Surrogate-model predictions

Crystal & Space group & Case & Functional & Remark & Result \\
\hline
hexagonal BN & - & one C atom in place of a host N atom paired with substitutional F on the N site at nearest-neighbour distance & ML-estimated HSE06 & shallow levels aren't counted & +1/0 level, VBM-referenced 3.62 eV \\
β-Si3N4 & P63/m & substitutional La on the Si site as a nearest neighbour of Sb at a site normally held by Si & ML-predicted HSE06 & - & binding energy (positive if they attract) (La_Si(-1) + Sb_Si(-3) → La_Si–Sb_Si(-4)) -0.87 eV \\
Ge & Fd-3m & Re substituting Ge and migrating via a Ge vacancy with charge 0, diamond-cubic & ML-predicted r2SCAN & - & migration barrier 1.5 eV \\
HfSiO4 & I41/amd & interstitial Mo diffusion, zircon-type, charge +6 & ML-predicted r2SCAN & - & rate-limiting migration barrier 1.36 eV \\
Hf0.5Zr0.5O2 in hafnia's polar orthorhombic form, with Hf and Zr in alternate (001) planes & - & nearest-neighbour pair of an extra F atom between lattice sites and the B-on-Hf substitution & ML-predicted HSE06 & - & binding energy (positive if they attract) (Fermi level at the conduction band's bottom) 0.27 eV \\
Sc2O3 & Ia-3 & Hf atom at an interstitial site with charge +4, bixbyite & ML-predicted HSE06 & - & hopping barrier for long-range diffusion 2.17 eV \\
cubic AlAs & - & nearest-neighbour configuration of a single O interstitial and an interstitial Fe atom & ML-predicted HSE06 & shallow levels aren't counted & transition level for +2/+1 relative to the VBM 0.23 eV \\
θ-Al2O3 & - & C on the O sublattice adjacent to Si at a site normally held by Al & ML-HSE06 & - & energy gain upon C_O(+3) + Si_Al(+1) → C_O–Si_Al(+4) -1.37 eV \\
monoclinic ZrO2 & - & nearest-neighbor pair of S replacing an O atom and Cd at a Zr site & ML-HSE06 & shallow levels aren't counted & +2/0 charge-state transition energy above the VBM 2.05 eV \\
SiGe, ordered as zinc blende (the real alloy is random) & - & Ag_Si substitution paired with Se in place of one Si atom & ML-estimated HSE06 & shallow levels aren't counted & ε(-1/-2) above the valence band maximum 1.1 eV \\
In0.5Ga0.5As, with In and Ga in alternate (001) planes (the real alloy is mostly random) & - & nearest-neighbour configuration of an empty In lattice site and Re on the In sublattice & surrogate HSE06 & shallow levels aren't counted & location of ε(0/-1) above the valence band edge 0.4 eV \\
diamond & - & Be on C's site next to Ti on C's site & surrogate HSE06 & - & pair binding energy for a Fermi level at mid-gap 2.04 eV \\
diamond cubic Si & Fd-3m & Zn-on-Si substitution paired with Co occupying one Si site at nearest-neighbour distance & ML-estimated HSE06 & shallow levels aren't counted & (+1/0) level measured from the valence band maximum 0.02 eV \\
zinc-blende GaAs & - & hafnium replacing a gallium atom paired with sodium on the gallium site & ML-HSE06 & - & binding energy for E_F pinned at the conduction band's bottom 0.62 eV \\
NiSi2 & Fm-3m & Sn_Si–V_Si complex, fluorite-type & ML-predicted r2SCAN & - & migration enthalpy 1.84 eV \\
wurtzite GaN & - & vacancy of Ga next to interstitial Cr & ML-HSE06 & shallow levels aren't counted & thermodynamic charge transition level (-1/-2) from the valence band 3.12 eV \\
wurtzite AlN & P63mc & As on N's site next to Mg on Al's site & estimated HSE06 & shallow levels aren't counted & transition level above valence band (+4/+3) 0.45 eV \\
α-quartz SiO2 & P3221 & interstitial F next to interstitial Li & ML-HSE06 & shallow levels aren't counted & location of ε(0/-2) above the valence band edge 7.61 eV \\
HfO2 & P21/c & N_O with a neighbouring V_O in the +1 charge state, monoclinic & ML-predicted r2SCAN & - & migration enthalpy 2.25 eV \\
bixbyite Y2O3 & - & Na in interstitial configuration in charge state +1 & ML-r2SCAN & - & rate-limiting migration barrier 1.41 eV \\
zircon, ZrSiO4 & - & nearest-neighbour pair of the Co_i defect and a single C interstitial & ML-predicted HSE06 & shallow levels aren't counted & transition level above valence band (-2/-3) 6.24 eV \\
zinc-blende GaSb & - & Si occupying one Ga site adjacent to Ca occupying one Ga site & ML-HSE06 & - & pair binding energy (Ca_Ga(-1) + Si_Ga(+1) → Ca_Ga–Si_Ga(0)) 0.32 eV \\
4H-SiC & P63mc & nearest-neighbor pair of S on the Si site and F on the C site & estimated HSE06 & shallow levels aren't counted & location of ε(+2/+1) above the valence band edge 1.41 eV \\
InGaZnO4 & P2/m & Zn_Ga-O_i pair, an ordered alloy & estimated HSE06 & - & stabilization energy of the pair in Zn_Ga(0) + O_i(+1) → Zn_Ga–O_i(+1) 0.47 eV \\